A fitted model's guesses for real and hypothetical materials (not simulated directly).

In(001)/1L-ZrNCl | ML-r2SCAN+rVV10 | rigid work of separation 0.29 J/m^2
Hf(0001)/1L-SnO | ML-r2SCAN+rVV10 | rigid work of separation 1.58 J/m^2
Cd(10-10)/1L-SnS | ML-r2SCAN+rVV10 | rigid work of separation 0.52 J/m^2
Rh(111)/1L-SnSe | ML-r2SCAN+rVV10 | rigid work of separation 2.00 J/m^2
Re(10-10)/1L-ZrS3 | ML-r2SCAN+rVV10 | rigid work of separation 4.91 J/m^2
HfTe2/1L-BiOCl | ML-r2SCAN+rVV10 | rigid work of separation 0.20 J/m^2
Ag(100)/1L-HfS2 | ML-r2SCAN+rVV10 | rigid work of separation 0.78 J/m^2
Rh(111)/1L-ZrS2 | ML-r2SCAN+rVV10 | rigid work of separation 1.92 J/m^2
Re(0001)/1L-h-BN | ML-r2SCAN+rVV10 | rigid work of separation 0.89 J/m^2
Ru(10-10)/1L-HfSe2 | ML-r2SCAN+rVV10 | rigid work of separation 1.51 J/m^2
ZrTe2/1L-ZrNCl | ML-r2SCAN+rVV10 | rigid work of separation 0.21 J/m^2
monolayer ZrS2 on Mg(0001) | ML-r2SCAN+rVV10 | rigid work of separation 1.10 J/m^2